At the ML-GGA-PBEsol level, Re2C (0001) [P6_3/mmc] shows a γ_surf of 3.48 J m-2. According to ML-DD-r2SCANH with spin-orbit coupling, Ra2Mg3PbO6 [C2/m] has a predicted energy gap of 3.78 eV. According to ML-r2SCAN+rVV10, In3H2C7S6N10Cl9 [P2_1/c] has a me* of 9.1 m_0. At the ML-r2SCAN+rVV10 level, a-Al0.9La0.1O0.462N0.692 (remark: a learned potential made the glass) shows a volumetric mass density of 3.59 g cm⁻³. According to ML-r2SCAN with HSE06 band edges, silicon incorporated on the vanadium sublattice (Si_V) in V3CuNi2O6 [P3m1] (remark: further charges may be stable) has a (+1/0) charge transition level above the VBM of 1.30 eV. According to ML-HSE, Ga vacancy in AlGaN2 [P1] (remark: further charges may be stable) has a (+1/0) charge transition level above the VBM of 1.39 eV. At the ML-r²SCAN level, TaMn4Al [F-43m] shows a predicted energy gap of 0.00 eV. According to ML-r2SCAN+rVV10, a-Al0.52Si0.33Ta0.15O1.435N0.253 (remark: a learned potential made the glass) has a volumetric mass density of 3.94 g cm⁻³.